At the ML-hybrid DFT (HSE06) level, V2Co3Ge3F26 (P-1) shows a predicted VBM–CBM gap of 2.56 eV.
At the ML-hybrid DFT (HSE06) level, Li4Mo3S5 (P-1) shows a predicted VBM–CBM gap of 2.16 eV.
According to ML-hybrid DFT (HSE06), Fr2LiAmCl6 (Fm-3m) has a predicted VBM–CBM gap of 2.96 eV.
According to ML-hybrid DFT (HSE06), CdSb2S4 (Fd-3m) has a predicted VBM–CBM gap of 1.38 eV.
According to ML-hybrid DFT (HSE06), C6H6BIO2 (P-1) has a predicted VBM–CBM gap of 4.11 eV.
According to ML-hybrid DFT (HSE06), K2TlInI4 (P2/m) has a predicted VBM–CBM gap of 3.25 eV.
At the ML-GW (G0W0@HSE06) level, BaSn2P2 (R-3m) shows a predicted VBM–CBM gap of 0.41 eV.
According to ML-hybrid DFT (HSE06), ErAl3Ge3 (R-3) (remark: 4f levels left out) has a predicted VBM–CBM gap of 0.00 eV.
According to ML-hybrid DFT (HSE06), B12H9ClN2S (P-1) has a predicted VBM–CBM gap of 4.33 eV.
At the ML-hybrid DFT (HSE06) level, Y2TaS5 (C2/m) shows a predicted VBM–CBM gap of 0.56 eV.
At the ML-hybrid DFT (HSE06) level, BiYRu2O2S2 (P4mm) shows a predicted VBM–CBM gap of 0.00 eV.
According to ML-hybrid DFT (HSE06), Rb2Cd2Po2Te (C2/m) has a predicted VBM–CBM gap of 1.46 eV.
According to ML-hybrid DFT (HSE06), RbAgPuCl5 (P21) has a predicted VBM–CBM gap of 3.41 eV.
At the ML-hybrid DFT (HSE06) level, Li2TcO3 (C2/c) shows a predicted VBM–CBM gap of 3.16 eV.
At the ML-hybrid DFT (HSE06) level, Li8Tl4Br9Cl3 (C2) shows a predicted VBM–CBM gap of 4.32 eV.
According to ML-G0W0 with spin-orbit coupling, Rb2AgVTe2S2 (Fdd2) has a predicted VBM–CBM gap of 1.85 eV.
According to ML-hybrid DFT (HSE06), FeGa2TiO6 (P1) has a predicted VBM–CBM gap of 2.37 eV.
According to ML-HSE06+D3, CdSe (Fm-3m) has a predicted VBM–CBM gap of 0.33 eV.
According to ML-hybrid DFT (HSE06), Hf3(CN2)F10 (C2/m) has a predicted VBM–CBM gap of 5.31 eV.
At the ML-hybrid DFT (HSE06) level, Sc3InSe6 (P-6m2) shows a predicted VBM–CBM gap of 1.19 eV.
According to ML-hybrid DFT (HSE06), Ta2Pt3Se8 (Pbam) has a predicted VBM–CBM gap of 1.15 eV.
According to ML-hybrid DFT (HSE06), SrMgCd2Co2F12 (R3) has a predicted VBM–CBM gap of 4.19 eV.
At the ML-hybrid DFT (HSE06) level, KAm3I5Cl6 (P1) shows a predicted VBM–CBM gap of 0.06 eV.
At the ML-DD-RSH-CAM level, Ag2Cr2O7 (C2/m) shows a predicted VBM–CBM gap of 2.83 eV.
At the ML-hybrid DFT (HSE06) level, KCsCa3Co8Si8 (I4mm) shows a predicted VBM–CBM gap of 0.00 eV.
At the ML-hybrid DFT (HSE06) level, CsLiPuS3 (Cmcm) shows a predicted VBM–CBM gap of 1.64 eV.
According to ML-hybrid DFT (HSE06), Sr8AsP3H4 (P21/c) has a predicted VBM–CBM gap of 2.09 eV.
According to ML-hybrid DFT (HSE06), Cu2Ag2BiF10 (P-3m1) has a predicted VBM–CBM gap of 0.00 eV.
According to ML-hybrid DFT (HSE06), Na2KHgF8 (P-1) has a predicted VBM–CBM gap of 1.88 eV.
According to ML-hybrid DFT (HSE06), CaMgS2 (Fd-3m) has a predicted VBM–CBM gap of 3.72 eV.
At the ML-hybrid DFT (HSE06) level, Li2Th8Zr5BiN19 (R-3m) shows a predicted VBM–CBM gap of 1.67 eV.
At the ML-DD-r2SCANH with spin-orbit coupling level, Ga2SiTe5 (I-42d) shows a predicted VBM–CBM gap of 1.35 eV.